crystal  space group  method  bulk modulus [GPa]
V5B2S  I4/mcm  ML-r2SCAN meta-GGA  248
Ga1 Si8 Sn1 Zr9  Pm  ML-DFT (PBEsol)  140